BiCHfZr [P-6m2, no. 187]
functional: ML-r²SCAN
elastic modulus (E): 148 GPa

Si2TlYZn [I-4m2, no. 119]
functional: ML-r²SCAN
elastic modulus (E): 65 GPa